Estimates, from a fitted model

For each compound: ML-estimated band gap E_g [eV]; ML-estimated bulk modulus [GPa]
Ag2HfF2(SeO3)2 (No. 64) | 3.2 50
As2O0.18Se2.82 | 1.8 18
K2Rb5Au3I12Cl4 | 1.4 12
lanthanum aluminum oxide La1.97Al0.03O3 | 5.6 110
Pt3Ag2Ge2S8 | 1.6 60
Ag3BS3 | 2.3 35
Ti0.95Fe0.05Se2 | 0.11 38
Hg0.0398Pb0.9562S0.976I0.028 | 0.75 46
potassium lithium oxide K1.6Li0.4O2 | 3.0 39
Ga0.98Mn0.02As3O9 | 4.3 48
erbium lanthanum iron oxide Er0.1La0.9FeO3 | 2.1 170
OPtSe | 1.0 71
BaHf4N7Y | 2.3 170
K2PdBr1.05Cl2.95 | 1.8 14
cesium scandium copper bromide CsSc2CuBr9 | 2.3 14
Ba4Ti3HgGeS13 | 1.4 48
Na2Zn(GeO3)2 | 4.3 60
potassium strontium cadmium arsenide K2SrCd4As4 | 0.60 37
samarium neodymium niobium oxide Sm0.97Nd0.03NbO4 (No. 15) | 4.8 160
Rb2NaScI6 | 2.8 13
Cd0.4Zn0.5S0.6Se0.5 | 2.3 58
S6CuH10N8Cl2Br2 | 2.2 14
KLi10Al2AsS10 | 3.3 35
germanium antimonide | 0.63 41
Cu2Zn0.12Cd0.88SnS4 | 1.4 66
AgGa0.33In0.67Te2 | 1.1 37
sodium erbium osmium oxide NaErOsO4 | 0.64 110
indium silver lead iodide In2AgPb3I | 0.58 31
NaInS1.1Se0.9 | 2.6 45
Zn0.99Cu1.96Si0.74Ge0.28Se3.6O0.4 | 1.8 71
Cs2.95Rb0.05GaAs2 | 1.2 16
zinc magnesium iodide Zn0.03Mg0.97I2 | 4.9 18